README: all listed values are machine-learned estimates of what the stated method would give and should not be cited as calculations or measurements. Some random noise has been added.

In this work, the pair binding energy (positive = bound) for neutral pair from neutral constituents for Fe on Si's site next to interstitial Cr in α-quartz SiO2 (P3221) at the surrogate HSE06 level is 7.29 eV.
The surrogate HSE06 association energy for neutral pair from neutral constituents (positive = bound) for zinc-site boron adjacent to interstitial gold in ZnTe (zinc telluride) is 1.7 eV.
For a system consisting of a layer of silver(111) on a substrate of pentamolybdenum trisilicide (101) with oxygen at an areal density of 3.8 nm^-2 sandwiched between them (remark: this method has passed no lab check, and failed one on pairs that react), the surrogate r2SCAN+rVV10 relaxed work of adhesion is 1.51 J/m².
With the surrogate r²SCAN functional, the relaxed work of separation for platinum(001) on β-silicon nitride-structured silicon nitride (0001) with 3.3 atoms of fluorine per square nanometre where the two meet (remark: not checked against measurements) works out to 0.6 J/m².
In the surrogate HSE06 description of Sb on In's site next to interstitial H in bixbyite In2O3 (Ia-3), the association energy (energy released on pairing) for neutral defects is -0.2 eV.
We consider antimony(0001) in contact with lanthanum oxide (0001) across an interface containing fluorine impurities at 1.2e15 cm⁻² (remark: this method failed a lab check: a work of adhesion's change between two substrates), for which the surrogate r2SCAN+rVV10 relaxed adhesion energy (work per area to split the interface, minimized over which surface keeps the impurity) is 0.6 J/m².
This section concerns arsenic on the Si sublattice at the plane of contact between tantalum carbide and silicon(100) (remark: an idealized interface), whose dopant segregation energy in surrogate r²SCAN is about -1.06 eV.
The surrogate HSE06 value of the total binding energy (fully separated minus clustered, neutral charge states throughout) for a vacancy decorated with one C and two Sb on adjacent substitutional sites in Si is about 3.80 eV.
The surrogate HSE06 data give the binding energy for ruthenium at a site normally held by Te next to substitutional nickel on the Te site in molybdenum ditelluride monolayer (remark: all defects neutral) as 1.2 eV.
In the case of a Zr(Zn)-Mo(i) pair in zinc telluride (ZnTe), the binding energy (positive if they attract) (between neutral defects) from surrogate HSE06 is 1.4 eV.
Turning to vanadium at an interstitial site next to Hf at an interstitial site in β-Si<sub>3</sub>N<sub>4</sub>, the surrogate HSE06 binding energy for neutral defects (energy cost of separating the pair) amounts to about 1.58 eV.
